# Properties predicted by machine learning (not first-principles results)

When Sr2YCu2AlO7 (Ima2) is calculated with ML-r²SCAN, the mean sound speed is 3.93 km/s.
When Er2Ti3Al3CdPd2 (R-3m) is calculated with ML-r²SCAN, the mean sound speed is 2.89 km/s.
We ran ML-r²SCAN on CaPdTeO6 (P312) and found that its mean sound speed is 3.65 km/s.
We ran ML-r²SCAN on pyrite-type OsSe2 and found that its mean sound speed is 3.65 km/s.
When PrCoP2 (P4/nmm) is calculated with ML-r²SCAN, the mean sound speed is 3.62 km/s.
We ran ML-r²SCAN on PrCoAs2 (P4/nmm) and found that its mean sound speed is 2.94 km/s.
When Ca3Y2Ga2 (C2/m) is calculated with ML-r²SCAN, the mean sound speed is 2.76 km/s.
We ran ML-r2SCAN+U on Mg32Cr2FeNiO36 (P21/c) and found that its mean sound speed is 6.24 km/s.